ML-r2SCAN gives BiMn3N2S2 in No. 156 (remark: probably metallic, and in good metals electrons carry most of the heat) a κL,min of 0.68 W/m·K. ML-r2SCAN predicts that La2Pd4PtB3 in P-4m2 (remark: probably metallic, and in good metals electrons carry most of the heat) has a κL,min of 0.72 W/m·K. ML-r2SCAN predicts that Sc2PdAu in No. 123 (remark: probably metallic, and in good metals electrons carry most of the heat) has a κL,min of 0.68 W/m·K. ML-r2SCAN gives LuNiBC in P4/nmm (remark: probably metallic, and in good metals electrons carry most of the heat) a κL,min of 1.4 W/m·K. ML-r2SCAN gives MoCo2B2 in I4/mmm (remark: probably metallic, and in good metals electrons carry most of the heat) a κL,min of 2.3 W/m·K. ML-r2SCAN+rVV10 predicts that Sr3RaSe4 in No. 25 has a κL,min of 0.46 W/m·K. ML-r2SCAN+rVV10 predicts that ordered AgTe0.5S1.5 in No. 9 has a κL,min of 0.41 W/m·K. ML-r2SCAN predicts that NbRuPtCu in No. 47 (remark: probably metallic, and in good metals electrons carry most of the heat) has a κL,min of 1.1 W/m·K. ML-r2SCAN predicts that Zr2Zn2Sn in No. 47 (remark: probably metallic, and in good metals electrons carry most of the heat) has a κL,min of 0.9 W/m·K. ML-r2SCAN predicts that Au2Rh3IrSi4 in No. 115 (remark: probably metallic, and in good metals electrons carry most of the heat) has a κL,min of 0.9 W/m·K. ML-r2SCAN predicts that Hf2InSi2 in C2/m (remark: probably metallic, and in good metals electrons carry most of the heat) has a κL,min of 0.72 W/m·K. ML-r2SCAN gives Sc3PdTa12 in No. 123 (remark: probably metallic, and in good metals electrons carry most of the heat) a κL,min of 0.65 W/m·K. ML-r2SCAN predicts that SrIrPdGa2 in No. 119 (remark: probably metallic, and in good metals electrons carry most of the heat) has a κL,min of 0.64 W/m·K. ML-r2SCAN gives Ba2ZnIr3O12 in R-3m (remark: probably metallic, and in good metals electrons carry most of the heat) a κL,min of 1.0 W/m·K. ML-r2SCAN gives Zr6IrLiAg2 in R3 (remark: probably metallic, and in good metals electrons carry most of the heat) a κL,min of 0.64 W/m·K. ML-r2SCAN predicts that Mg4ZnAg in No. 148 (remark: probably metallic, and in good metals electrons carry most of the heat) has a κL,min of 0.70 W/m·K. ML-r2SCAN+U predicts that Sr2BeTaO6 in No. 225 (remark: probably metallic, and in good metals electrons carry most of the heat) has a κL,min of 1.4 W/m·K. ML-r2SCAN predicts that Ba4Ra2MgUSb4O16 in No. 2 has a κL,min of 0.78 W/m·K. ML-r2SCAN+rVV10 predicts that YNb2AlCrMoO14 in No. 2 has a κL,min of 1.1 W/m·K. ML-r2SCAN predicts that Hf3LiIr2Ga2Al in No. 38 (remark: probably metallic, and in good metals electrons carry most of the heat) has a κL,min of 0.8 W/m·K. ML-r2SCAN+U gives Zn2V3F10 in No. 190 a κL,min of 1.1 W/m·K. ML-r2SCAN predicts that Na2LiFe3B12 in No. 7 (remark: probably metallic, and in good metals electrons carry most of the heat) has a κL,min of 2.8 W/m·K. ML-r2SCAN+U gives TeWO3 in P21/c a κL,min of 0.73 W/m·K. ML-r2SCAN gives Ba3Y2SnO8 in No. 164 a κL,min of 0.9 W/m·K.